Estimates, from a fitted model

For each compound: ML-estimated volume per atom [Å³]; ML-estimated compression modulus [GPa]; ML-estimated shear modulus [GPa]; ML-estimated highest Γ-point phonon frequency [cm⁻¹]; ML-estimated thermal conductivity λ [W m⁻¹ K⁻¹]
KCsO (potassium cesium oxide) is 26.1, 24.6, 8.5, 290, 1.16
MnYMo3S8 (manganese yttrium molybdenum sulfide) is 18.66, 73, 42.6, 440, 3.05
TlFe0.8Ga0.2S2 (thallium iron gallium sulfide) is 23.8, 35.4, 15.1, 400, 1.35
intermetallic BiCdAg2 is 21.4, 65, 15.2, 120, 30.8
BaTe3H11C5N3 is 14.69, 11.8, 6.9, 3100, 1.81
BPdZr is 13.71, 197, 94, 570, 16.3
SrSm2S4 (strontium samarium sulfide) is 24.5, 65, 33.6, 310, 1.66
Cu0.96Ni0.04H (copper nickel hydride) is 8.19, 79, 33.9, 1200, 4.11
AgLa2Si4Sn6 is 24.4, 66, 32.6, 300, 13.6
GdF2 (gadolinium fluoride) (Fm-3m) is 14.98, 84, 35.3, 330, 3.77
Li6NiBr8 (lithium nickel bromide) is 21.6, 24.5, 12.6, 290, 0.93
Cl2N2OsSr2 is 20.1, 60, 27.8, 790, 2.28
HgNd2O9Rb2Ru2 is 15.29, 89, 39.8, 740, 1.60
GaBiH6 (gallium bismuth hydride) is 14.01, 14.1, 9.6, 2200, 2.14
intermetallic PrV2 (P-3m1) is 19.86, 72, 19.6, 280, 7.7
ClCsCu5O10Si2 is 14.35, 75, 32.2, 1000, 2.12
Ba3Dy6HfO14 (barium dysprosium hafnium oxide) is 15.41, 132, 68, 670, 1.54
NiPtC2 is 10.37, 220, 88, 1000, 18.8
Ru2C3 is 9.65, 307, 165, 940, 43.2
Mg3Ge is 20.6, 48.9, 29.1, 280, 27.3
CoO6Se2Sr is 14.75, 47.7, 24.1, 840, 1.74
OsC4O1.2S2.8 is 20.5, 13.1, 7.7, 1900, 4.21
AlBr3Ca2H2O is 21.0, 23.8, 15.5, 1500, 1.68
intermetallic TaIn3 is 21.1, 94, 55, 180, 7.4
HfC0.784N0.196 (Fm-3m) is 12.45, 252, 201, 590, 37.8
Ag2S0.92Se0.08 is 19.32, 59, 10.3, 300, 0.278
BrMoNa3O4 is 17.52, 32.8, 16.9, 890, 1.65
MgFeHO3 is 9.13, 137, 73, 1600, 6.0
Ti2InO0.06N0.94 is 14.19, 167, 85, 560, 17.1
O7Ti0.8Ru1.2Tm2 is 11.66, 189, 78, 780, 2.22
Dy0.01Zr0.99InPd2 is 17.56, 134, 38.5, 180, 8.8
intermetallic HoAlMg is 22.9, 63, 43.6, 290, 5.8